# Estimates from a network trained on simulations

| Formula | Symmetry | Case | Theory | Surface energy [J/m²] |
|---|---|---|---|---|
| Y5Tl2B8 | R-3m | (10-11) surface | ML-r²SCAN | 1.49 |